Estimated by a model fitted to DFT

| formula | symmetry | case | theory | remark | result |
|---|---|---|---|---|---|
| beta-Si3N4 | - | B incorporated on the Si sublattice paired with a Si-site vacancy | estimated HSE | shallow levels aren't counted | transition level (3-/4-) above Ev 3.55 eV |
| magnesium oxide MgO | Fm-3m, No. 225 | Nb incorporated on the Mg sublattice paired with Sc incorporated on the Mg sublattice | ML-estimated HSE | shallow levels aren't counted | acceptor level (0/-) above Ev 6.36 eV |
| ceria (CeO2) | - | Ce-on-O antisite paired with Li incorporated on the Ce sublattice | surrogate HSE | shallow levels aren't counted | transition level (0/2-) above Ev 3.4 eV |
| m-HfO2 | - | In incorporated on the Hf sublattice paired with La incorporated on the Hf sublattice | ML-estimated HSE | shallow levels aren't counted | donor level (+/0) above Ev 0.35 eV |